formula  space group  case  theory  remark  result
RuB2 deposited on 6H-SiC(000-1)  -  -  ML-r²SCAN with HSE06 band edges  this method failed a lab check  electron barrier 1.0 eV
orthorhombic Al4Ca2Si5O18(010)  Cccm  from the bulk band edges  ML-r²SCAN  -  ionization potential 7.2 eV